At the ML-r2SCAN meta-GGA level, Li₂CdF₆ (120) (Pnnm, no. 58) shows a specific surface energy of 0.30 J/m2.
According to ML-r2SCAN meta-GGA, TiV₂Cr₁₀W₉ (310) (F4̄3m, no. 216) has a specific surface energy of 3.55 J/m2.